Estimated by a model fitted to DFT

{"formula": "monoclinic hafnia", "sg": "P21/c", "case": "substitutional In on the Hf site next to substitutional Na on the Hf site", "xc": "ML-estimated DFT-HSE06", "remark": "shallow levels aren't counted", "donor level (+1/0) above E_v [eV]": 0.49}
{"formula": "3C-silicon carbide", "case": "substitutional Cu on the C site next to substitutional In on the C site", "xc": "ML-estimated DFT-HSE06", "remark": "shallow levels aren't counted", "double acceptor level (−1/−2) above E_v [eV]": 1.88}